# Predictions of a model fitted to DFT for real and hypothetical materials (not first-principles results)

AgCd₂InSb₄ in #7; ML-r2SCAN + spin-orbit coupling; spin-splitting coefficient α_VB 0.3192 eV Å
AgSbC₆Br₆F₁₂ in #148; ML-r2SCAN + spin-orbit coupling; spin-splitting coefficient α_VB 0.0000 eV Å
In₂GaAs₃ in #44; ML-r2SCAN + spin-orbit coupling; spin-splitting coefficient α_VB 0.1244 eV Å
Rb2NaAuBr6 in I4/mmm; ML-r2SCAN + spin-orbit coupling; spin-splitting coefficient α_VB 0.0000 eV Å